Task: estimate the ML-r²SCAN result for CaFeGe₂Ga (#107).
Answer: states at Fermi level with spin-orbit coupling 0.413 per eV per atom

Task: estimate the ML-r²SCAN result for Ni₃TiO (#221).
Answer: unscreened plasma energy of free electrons 3.35 eV